Properties predicted by machine learning for real and hypothetical materials (not first-principles results):

## C32H32N6O2 in P-1, #2
ML-HSE06 results
static dielectric constant: 3.92

## Cs2MgSiO4 in P21/c, #14
ML-r²SCAN results
static dielectric constant: 8.6